Calculated results with some random noise added

monoclinic HfO2, Vac_{Hf}-mediated Sc_{Hf} diffusion, -5 charge state by approximate r2SCAN meta-GGA (remark: The guest and the vacancy have formal charges of one sign, so they may repel, and be kept together only by the definition) -> migration barrier (along [0 0 1]) 2.15 eV